Learned estimates of DFT results for possibly hypothetical materials.

Calculations on a Ba-on-O antisite (BaO) in BaAl2O3(TeO3) (Cmm2, no. 35) (in the growth that favours it most) with ML-r2SCAN with HSE06 band edges (remark: further charges may be stable) yield a formation energy ΔE_f with the Fermi level at the center of the bandgap of 4.94 eV.
With an ML model of the study of a defect (r2SCAN, against HSE06's band edges, with one trapped carrier's self-interaction removed), we obtain for P on S's site in Ca3PbS4 (I-43m) (remark: further charges may be stable) a defect formation energy at mid-gap under the most favorable growth conditions of 0.70 eV.
Calculations on Mg replacing Ga (MgGa) in gallium aluminum phosphide (Ga7AlP8) (F-43m, no. 216) with an ML model of the study of a defect (r2SCAN, against HSE06's band edges) (remark: further charges may be stable) yield a defect formation energy at mid-gap under the most favorable growth conditions of 0.41 eV.
With an ML model of the study of a defect (r2SCAN, against HSE06's band edges, with one trapped carrier's self-interaction removed), we obtain for Mg replacing Zn (MgZn) in Ag2ZnGeS4 (I-4, no. 82) (remark: further charges may be stable) a defect formation energy at mid-gap under the most favorable growth conditions of -0.01 eV.
With ML-r2SCAN with HSE06 band edges, we obtain for a Nb interstitial (Nb_i) in Sr3(PO4)2 (tristrontium phosphate) (R-3m, no. 166) (in the growth that favours it most) (remark: further charges may be stable) a formation energy ΔE_f with the Fermi level at the center of the bandgap of 4.03 eV.
Calculations on K vacancy in KIn(SH)4 (I-4) (in the growth that favours it most) with ML-r2SCAN with HSE06 band edges (remark: further charges may be stable) yield a formation energy ΔE_f with the Fermi level at the center of the bandgap of 0.70 eV.
Calculations on a Cr-on-Se antisite (CrSe) in calcium indium chromium selenide (CaInCrSe4) (Imma, no. 74) (in the growth that favours it most) with ML-r2SCAN with HSE06 band edges (remark: further charges may be stable) yield a formation energy ΔE_f with the Fermi level at the center of the bandgap of 2.78 eV.
With ML-r2SCAN with HSE06 band edges, we obtain for V on Sn's site in Cd4Si2Sn2BiP7 (I-4) (in the growth that favours it most) (remark: further charges may be stable) a formation energy ΔE_f with the Fermi level at the center of the bandgap of 1.54 eV.
With ML-r2SCAN+rVV10 with HSE06 band edges, we obtain for a Se vacancy (VSe) in BaSe (barium monoselenide) (Fm-3m, no. 225) (in the growth that favours it most) (remark: further charges may be stable) a formation energy ΔE_f with the Fermi level at the center of the bandgap of -1.03 eV.
With ML-r2SCAN with HSE06 band edges, we obtain for La replacing Ca (LaCa) in Ca2Al2O5 (C2A) (Ima2, no. 46) (in the growth that favours it most) (remark: further charges may be stable) a formation energy ΔE_f with the Fermi level at the center of the bandgap of -0.47 eV.
Calculations on a H interstitial (H_i) in gallium aluminum nitride (GaAl4N5) (I-4, no. 82) (in the growth that favours it most) with ML-r2SCAN with HSE06 band edges (remark: further charges may be stable) yield a formation energy ΔE_f with the Fermi level at the center of the bandgap of 2.07 eV.
With ML-r2SCAN+rVV10 with HSE06 band edges, we obtain for a Na interstitial (Na_i) in HgS (mercury(II) sulfide) (P3221, no. 154) (in the growth that favours it most) (remark: further charges may be stable) a formation energy ΔE_f with the Fermi level at the center of the bandgap of 0.79 eV.
With ML-r2SCAN with HSE06 band edges, we obtain for In vacancy in InGeS3 (R-3) (in the growth that favours it most) (remark: further charges may be stable) a formation energy ΔE_f with the Fermi level at the center of the bandgap of 2.66 eV.
With an ML model of the study of a defect (r2SCAN, against HSE06's band edges), we obtain for Na replacing Zn (NaZn) in zinc beryllium oxide (Zn3BeO4) (I-42m, no. 121) (remark: further charges may be stable) a defect formation energy at mid-gap under the most favorable growth conditions of 0.98 eV.
With an ML model of the study of a defect (r2SCAN+rVV10, against HSE06's band edges), we obtain for a H interstitial (H_i) in Ge2TeSe (Pm, no. 6) (remark: further charges may be stable) a defect formation energy at mid-gap under the most favorable growth conditions of 1.33 eV.
Calculations on Li on Cd's site in MgCd2ZnSe4 (I-4) (in the growth that favours it most) with ML-r2SCAN+rVV10 with HSE06 band edges (remark: further charges may be stable) yield a formation energy ΔE_f with the Fermi level at the center of the bandgap of 0.30 eV.
Calculations on Cr replacing Ti (CrTi) in TiO2 (titanium(IV) oxide) (P-3m1, no. 164) (in the growth that favours it most) with ML-r2SCAN+rVV10 with HSE06 band edges (remark: further charges may be stable) yield a formation energy ΔE_f with the Fermi level at the center of the bandgap of 0.26 eV.
Calculations on a Se vacancy (VSe) in silver cobalt indium selenide (AgCo4InSe8) (F-43m, no. 216) (in the growth that favours it most) with ML-r2SCAN+rVV10 with HSE06 band edges (remark: further charges may be stable) yield a formation energy ΔE_f with the Fermi level at the center of the bandgap of 1.63 eV.
Calculations on a H interstitial (H_i) in Cu2MgGeSe4 (I-4, no. 82) with an ML model of the study of a defect (r2SCAN, against HSE06's band edges) (remark: further charges may be stable) yield a defect formation energy at mid-gap under the most favorable growth conditions of 1.64 eV.
Calculations on O vacancy in LaInO3 (Pnma) (in the growth that favours it most) with ML-r2SCAN with HSE06 band edges (remark: further charges may be stable) yield a formation energy ΔE_f with the Fermi level at the center of the bandgap of 0.69 eV.
Calculations on a H interstitial (H_i) in tin telluride (Sn2Te5) (C2/m, no. 12) with an ML model of the study of a defect (r2SCAN+rVV10, against HSE06's band edges) (remark: further charges may be stable) yield a defect formation energy at mid-gap under the most favorable growth conditions of 1.35 eV.
With ML-r2SCAN with HSE06 band edges, we obtain for a Zr vacancy (VZr) in Pb4Zr3TiO12 (PZT 75/25) (P1, no. 1) (in the growth that favours it most) (remark: further charges may be stable) a formation energy ΔE_f with the Fermi level at the center of the bandgap of 0.02 eV.
Calculations on O replacing N (ON) in SrSi7N10 (Pc, no. 7) (in the growth that favours it most) with ML-r2SCAN with HSE06 band edges (remark: further charges may be stable) yield a formation energy ΔE_f with the Fermi level at the center of the bandgap of 0.52 eV.
With an ML model of the study of a defect (r2SCAN+rVV10, against HSE06's band edges), we obtain for a Be interstitial (Be_i) in AgAlTeSe (I212121, no. 24) (remark: further charges may be stable) a defect formation energy at mid-gap under the most favorable growth conditions of 2.63 eV.
With ML-r2SCAN with HSE06 band edges, we obtain for an Al-on-In antisite (AlIn) in indium aluminum phosphide (InAl4P5) (Imm2, no. 44) (in the growth that favours it most) (remark: further charges may be stable) a formation energy ΔE_f with the Fermi level at the center of the bandgap of -0.06 eV.
With an ML model of the study of a defect (r2SCAN, against HSE06's band edges), we obtain for a H interstitial (H_i) in praseodymium indium oxide (Pr3InO6) (Cmc21, no. 36) (remark: further charges may be stable) a defect formation energy at mid-gap under the most favorable growth conditions of 0.20 eV.
Calculations on Mg replacing Ga (MgGa) in LuGG garnet (in the growth that favours it most) with ML-r2SCAN with HSE06 band edges (remark: further charges may be stable) yield a formation energy ΔE_f with the Fermi level at the center of the bandgap of 0.14 eV.
Calculations on a H interstitial (H_i) in yttrium ruthenium oxide (Y2RuO6) (P2/c, no. 13) with an ML model of the study of a defect (r2SCAN, against HSE06's band edges) (remark: further charges may be stable) yield a defect formation energy at mid-gap under the most favorable growth conditions of -0.18 eV.
With ML-r2SCAN with HSE06 band edges, we obtain for Al replacing B (AlB) in SrB2O4 (strontium metaborate) (Pbcn, no. 60) (in the growth that favours it most) (remark: further charges may be stable) a formation energy ΔE_f with the Fermi level at the center of the bandgap of 1.48 eV.
Calculations on O replacing S (OS) in cesium nickel sulfide (Cs2Ni3S4) (P63/mmc, no. 194) (in the growth that favours it most) with ML-r2SCAN+rVV10 with HSE06 band edges (remark: further charges may be stable) yield a formation energy ΔE_f with the Fermi level at the center of the bandgap of 0.74 eV.
With ML-r2SCAN with HSE06 band edges, we obtain for F replacing O (FO) in yttrium iridium oxide (Y3IrO6) (R-3, no. 148) (in the growth that favours it most) (remark: further charges may be stable) a formation energy ΔE_f with the Fermi level at the center of the bandgap of 2.18 eV.
With ML-r2SCAN with HSE06 band edges, we obtain for S replacing F (SF) in cubic scandium(III) fluoride (in the growth that favours it most) (remark: further charges may be stable) a formation energy ΔE_f with the Fermi level at the center of the bandgap of 2.60 eV.